monoclinic Pd₅As₃ [C2/c], (131) surface plane by ML-DFT-r2SCAN → work function Φ 4.9 eV
orthorhombic Ba₂PtYO₃ [C222₁], (001) surface plane by ML-DFT-r2SCAN → work function Φ 1.9 eV